Learned estimates of DFT results for materials that may not exist

## monoclinic Zr4PtGe in Cm, no. 8, (20-1) surface plane
ML-r2SCAN meta-GGA results
surface energy per unit area: 1.77 J m⁻²

## TiN(001) on CaMoO4(001) (scheelite structure)
ML-r²SCAN+rVV10 with HSE06 band edges results
electron barrier height: 0.34 eV

## ErRhZn2 in P4/mmm
ML-r2SCAN meta-GGA results
G: 41.3 GPa

## hexagonal TaS2(0001)/orthorhombic SiSe2(100)
ML-r²SCAN+rVV10 results
remark: this method failed a lab check
ideal work of separation: 0.18 J m⁻²

## tetragonal Ba24Sr7In32O in P42/mmc, no. 131
ML-r2SCAN meta-GGA results
bulk elastic modulus: 27.2 GPa

## bilayer TaPd2Te3
ML-r²SCAN+rVV10 results
remark: this method failed a lab check
W_sep: 0.367 J m⁻²

## tetragonal CsZn2SbSe4 in I-42m, no. 121, at a temperature of 300 K
ML-r2SCAN meta-GGA results
lattice thermal conductivity κl in the absence of isotopic disorder: 0.85 W m⁻¹ K⁻¹

## hexagonal La6In6CuSn2 in P-6m2, no. 187
ML-r2SCAN meta-GGA results
G: 31.7 GPa

## AlGaSb2(001) covered by VGe2
ML-r2SCAN meta-GGA results
interfacial energy: 1.12 J m⁻²

## orthorhombic Ca2SnTe4 in Cmce, no. 64, vanadium substituting for tin
ML-HSE06 hybrid DFT results
remark: further charges may be stable
(0/−1) acceptor level above the valence band: 0.27 eV

## BL SbAsO4
ML-r²SCAN+rVV10 results
remark: this method failed a lab check
W_sep: 0.436 J m⁻²

## monoclinic Cu3In2GaS6 in C2, no. 5, sulfur monovacancy, optimal growth conditions for forming the defect
ML-r²SCAN with HSE06 band edges results
remark: further charges may be stable
E_form (EF at midgap): 1.19 eV

## orthorhombic W5Ag in Cmmm, no. 65, (111) surface plane
ML-r²SCAN+rVV10 results
surface energy per unit area: 3.28 J m⁻²

## Ba2Pd4In3Ga in P-4m2, neutral In vacancy, In-rich
ML-r2SCAN meta-GGA results
E_form: 1.48 eV

## Ni2ZnAs in Fm-3m
ML-r²SCAN+rVV10 results
enthalpy of formation: -0.12 eV atom⁻¹

## ML GeS in contact with Pt3Sn(111)
ML-r²SCAN+rVV10 results
unrelaxed work of separation W_sep: 1.75 J m⁻²